Approximate values: calculated results with some random noise added.

For beryllium sitting on gallium or indium sites where the In0.5Ga0.5As layer meets the underlying InP(001) (1.43×10¹⁴/cm²), the interface segregation energy with respect to a bulk-like site in InP at the approximate DFT-r2SCAN level of theory is -0.29 eV.
Approximate DFT-r2SCAN predicts the interface segregation energy with respect to a bulk-like site in Si0.5Ge0.5 for Li as an interstitial at the interface of Si0.5Ge0.5 on Ge(001) (1.55×10¹⁴ per cm²) (remark: the alloy is an ordered stand-in) to be about 0.1 eV.
Method: approximate DFT-r2SCAN; property: interface segregation energy with respect to a bulk-like site in GaAs; structure: scandium sitting on aluminum or gallium sites where the AlAs layer meets the underlying GaAs(001) (0.78×10¹⁴/cm²); value: about -0.1 eV.
This section concerns substitutional Al on Ge or Si sites at the Ge/Si0.25Ge0.75(001) interface (1.59×10¹⁴/cm²) (remark: the alloy is an ordered stand-in), whose segregation energy from bulk Ge in approximate DFT-HSE06 is 0.0 eV.
Turning to C in place of As or P at the interface of In0.5Ga0.5As on InP(001) (1.43×10¹⁴ per cm²), the approximate DFT-r2SCAN interface segregation energy with respect to a bulk-like site in In0.5Ga0.5As amounts to 0.13 eV.
Q: What is the approximate DFT-HSE06 interface segregation energy with respect to a bulk-like site in GaN for Mn in place of Al or Ga at the interface of Al0.25Ga0.75N on GaN(0001) (2.85×10¹⁴ per cm²)? A: 0.01 eV.
For Tl substituting for Ge or Si at the Si0.75Ge0.25/Si(001) heterointerface (1.69×10¹⁴/cm²) (remark: the alloy is an ordered stand-in), the approximate DFT-HSE06 interface segregation energy with respect to a bulk-like site in Si0.75Ge0.25 is about 0.04 eV.
For substitutional Sb on the As site at the In0.5Al0.5As/In0.5Ga0.5As(001) interface (0.72×10¹⁴/cm²), the interface segregation energy with respect to a bulk-like site in In0.5Ga0.5As expected from approximate DFT-r2SCAN is about -0.01 eV.
The approximate DFT-r2SCAN data give the segregation energy from bulk Si for bismuth occupying germanium or silicon sites at the interface of silicon grown on (001)-oriented Si0.75Ge0.25 (1.66×10¹⁴/cm²) (remark: the alloy is an ordered stand-in) as about -0.03 eV.
The approximate DFT-r2SCAN result for the interface segregation energy with respect to a bulk-like site in GaAs of substitutional C on the As site at the AlAs/GaAs(001) interface (1.56×10¹⁴/cm²) is -0.51 eV.
The short answer is that the approximate DFT-HSE06 interface segregation energy with respect to a bulk-like site in Al0.25Ga0.75As for substitutional C on the As site at the Al0.25Ga0.75As/GaAs(001) interface (1.56×10¹⁴/cm²) is -0.1 eV.
Applied to S in place of Ge or Si at the interface of Si on Si0.75Ge0.25(001) (0.83×10¹⁴ per cm²) (remark: the alloy is an ordered stand-in), approximate DFT-r2SCAN gives the segregation energy from bulk Si as -0.11 eV.
Applied to Li as an interstitial at the interface of GaP on Si(001) (0.84×10¹⁴ per cm²), approximate DFT-r2SCAN gives the segregation energy from bulk Si as 0.08 eV.
Turning to P incorporated on Ge or Si sites at the boundary between the Ge layer and the underlying Si(001) (0.84×10¹⁴/cm²), the approximate DFT-r2SCAN segregation energy from bulk Ge amounts to about -0.3 eV.
In the approximate DFT-r2SCAN description of Be in place of Al, Ga or In at the interface of In0.5Al0.5P on In0.5Ga0.5P(001) (0.78×10¹⁴ per cm²), the interface segregation energy with respect to a bulk-like site in In0.5Ga0.5P is 0.05 eV.
According to approximate DFT-HSE06, the segregation energy from bulk Ge for Se in place of Ge or Si at the interface of Ge on Si0.25Ge0.75(001) (1.59×10¹⁴ per cm²) (remark: the alloy is an ordered stand-in) equals about -0.17 eV.
For In substituting for Ge or Si at the Si0.5Ge0.5/Si(111) heterointerface (1.95×10¹⁴/cm²) (remark: the alloy is an ordered stand-in), the interface segregation energy with respect to a bulk-like site in Si0.5Ge0.5 at the approximate DFT-r2SCAN level of theory is about 0.03 eV.
Within approximate DFT-HSE06, the interface segregation energy with respect to a bulk-like site in Si0.5Ge0.5 for Ga substituting for Ge or Si at the Si0.5Ge0.5/Si(110) heterointerface (1.19×10¹⁴/cm²) (remark: the alloy is an ordered stand-in) comes to 0.1 eV.
